| formula | space group | system | functional | remark | result |
|---|---|---|---|---|---|
| crystalline Pd gate on HfO2 | - | - | ML-r2SCAN | a learned potential made the glass | unrelaxed work of separation 1.11 J/m² |
| solid solution of antimony in gold at a temperature of 400 K | - | - | ML-r2SCAN | - | free energy of segregation to grain boundaries -0.39 eV |
| monolayer α-In2Se3 (octahedral In down) on NbC(100) | - | - | ML-r²SCAN+rVV10 | - | unrelaxed work of separation 0.87 J/m² |
| BHSe | C2/m | - | ML-r²SCAN+rVV10 | - | mean electron mass 0.50 m_e |
| P-3m1 Tm2O2S(0001) on P212121 As2O5(101) | - | - | ML-r²SCAN+rVV10 | this method failed a lab check | work of separation 1.06 J/m² |
| P6/mmm YSi2(11-20) deposited on I4/mmm Bi2O2Se(112) | - | - | ML-r²SCAN+rVV10 with HSE06 band edges | this method failed a lab check | electron barrier -0.56 eV |
| Mn2Co2PtIrRh2 | P-4m2 | - | ML-r2SCAN | - | shear modulus 95 GPa |
| MgTiHgS4 | I-42d | 300 K | ML-r2SCAN | - | isotopically pure lattice thermal conductivity 1.23 W/(m K) |
| La2SiC | P1 | (12-1) surface | ML-PBEsol | - | surface energy 0.87 J/m2 |
| ThSn2O6 | C2/m | - | ML-r2SCAN | without LO-TO splitting | top optical phonon 690 cm-1 |
| crystalline ZrAlN2 gate on HfO2 | - | - | ML-r2SCAN | a learned potential made the glass; this method failed a lab check | effective work function 3.41 eV |
| Ti0.34Ge0.33Si0.33O2 glass | - | - | ML-r²SCAN with HSE06's shift | a learned potential made the glass; this method failed a lab check | estimated Tauc gap 4.74 eV |
| Mg12AsTe10Cl | P-42m | - | ML-r²SCAN+rVV10 | - | estimated band gap 2.52 eV |
| BiAlNi | I-42d | - | ML-r²SCAN, quasi-harmonic to first order | - | mean linear thermal expansion at 300 K by r2SCAN 12.7 10⁻⁶/K |
| BiY0.5Lu0.5O3/PbSnO3 on SrGeO3(001) | - | - | an ML model of a dielectric-dependent hybrid+SOC | this method failed a lab check | electron barrier from the first layer into the second -0.95 eV |
| La6TiSb2S14 | P1 | - | ML-r2SCAN | - | mean electron mass 6.8 m_e |